Machine-learning estimates, not calculations

| crystal | functional | remark | result |
|---|---|---|---|
| Y5Ge3(0001)/Ca2AsI(0001) interface | estimated r2SCAN+rVV10 | this method failed a lab check: work of separation | separation work 0.61 J/m2 |
| Li(110)/SiO2(100) [P41212] interface | estimated r2SCAN+rVV10 | this method failed a lab check: work of separation | separation work 3.05 J/m2 |
| TiGe2(010)/Ba5Ta4O15(0001) interface | estimated r2SCAN+rVV10 | this method failed a lab check: work of separation | separation work 0.41 J/m2 |
| Fm-3m Cu(110) on R3m CsGeI3(11-20) | estimated r2SCAN+rVV10 | this method failed a lab check: work of separation | separation work 1.06 J/m2 |
| Pd3S(111)/NiMnSb(111) interface | estimated r2SCAN+rVV10 | - | separation work 3.42 J/m2 |
| LiRhO2(0001)/ilmenite-type CaSnO3(01-12) interface | estimated r2SCAN+rVV10 | - | separation work 1.24 J/m2 |
| Nb4AlC3(0001)/NdZn(100) interface | estimated r2SCAN+rVV10 | - | separation work 3.38 J/m2 |
| V(110)/PbTi3O7(001) interface | estimated r2SCAN+rVV10 | this method failed a lab check: work of separation | separation work 3.11 J/m2 |
| Ru7B3(0001)/LuMg(100) interface | estimated r2SCAN+rVV10 | - | separation work 4.45 J/m2 |
| Pt3Si(11-1)/CeO2(111) interface | estimated r2SCAN+rVV10 | this method failed a lab check: work of separation | separation work 1.62 J/m2 |
| Pm-3m AuZn(100) on F-43m BP(110) | estimated r2SCAN+rVV10 | this method failed a lab check: work of separation | separation work 2.08 J/m2 |
| Os(0001) on Al2O3(01−12) (corundum structure) | estimated r2SCAN+rVV10 | this method failed a lab check: a work of adhesion's change between two substrates | ideal work of separation (W_sep) 1.5 J/m2 |